compound	space group	case	method	remark	(0/1-) acceptor level below the conduction band [eV]
tetragonal CoO5Sn2	P-421c	P_{Sn} defect	ML-r2SCAN with HSE06 band edges	further charges may be stable	0.01
orthorhombic ordered BaGe2Te1.5Se3.5	Ima2	Te_{Se} defect	ML-DFT-HSE06	further charges may be stable	0.04
tetragonal Mg3N4SrTi	I41/a	magnesium-site vanadium	ML-r2SCAN with HSE06 band edges	further charges may be stable	0.39
rhombohedral InSeSi	R-3m	As_{Se} defect	ML-r2SCAN+rVV10 with HSE06 band edges	further charges may be stable	1.09
orthorhombic B3Si	Imma	In_{Si} defect	ML-r2SCAN with HSE06 band edges	further charges may be stable	0.81
monoclinic GeS2	P21/c	F_{S} defect	ML-r2SCAN+rVV10 with HSE06 band edges	further charges may be stable	1.38
trigonal CaO6TeTi	P312	N_{O} defect	ML-DFT-HSE06	further charges may be stable	1.75
trigonal Br9Cs3Tl2	P-3m1	Pb_{Tl} defect	ML-r2SCAN+rVV10 with HSE06 band edges	further charges may be stable	0.17
tetragonal Li3NaO4Si	I41/a	Pr_{Li} defect	ML-DFT-HSE06	further charges may be stable; 4f levels left out	0.33
HgP2	P43212	Se on P's site	ML-r2SCAN with HSE06 band edges	further charges may be stable	0.39
orthorhombic B13MgN2	Imma	V_{N} defect	ML-DFT-HSE06	further charges may be stable	0.39
rhombohedral MoN3Y	R3c	N_{i} defect	ML-r2SCAN with HSE06 band edges	further charges may be stable	0.88
orthorhombic Be2CdSe3	Fdd2	In_{Cd} defect	ML-DFT-HSE06	further charges may be stable	0.66
Sr2NbN3	C2/c	La on Sr's site	ML-DFT-HSE06	further charges may be stable	0.16
orthorhombic Ba2CaMg2Mn4Te6	Pca21	N_{Te} defect	ML-r2SCAN+rVV10 with HSE06 band edges	further charges may be stable	1.49
CaSiO3	P-1	interstitial O	ML-r2SCAN with HSE06 band edges	further charges may be stable	3.64
orthorhombic HfS3Sn	Pnma	B_{Sn} defect	ML-DFT-HSE06	further charges may be stable	0.67
monoclinic MoNa2O12Te4	C2/c	V_{Na} defect	ML-r2SCAN with HSE06 band edges	further charges may be stable	3.06
tetragonal AlCd2LiO4	I-42m	Cd_{Al} defect	ML-DFT-HSE06	further charges may be stable	1.63
tetragonal PbS3	P-421m	F_{S} defect	ML-DFT-HSE06	further charges may be stable	0.95
tetragonal BeCdTe2	I-42d	Li_{Be} defect	ML-r2SCAN+rVV10 with HSE06 band edges	further charges may be stable	2.62
orthorhombic Cu2S2Se2SiZn	Fmm2	V_{S} defect	ML-DD-RSH-CAM	further charges may be stable	0.73
monoclinic LaNbO4	C2/m	V_{O} defect	ML-DD-RSH-CAM	further charges may be stable	0.86
tetragonal CdGeP2	I-42d	Al_{Ge} defect	ML-r2SCAN with HSE06 band edges	further charges may be stable	1.64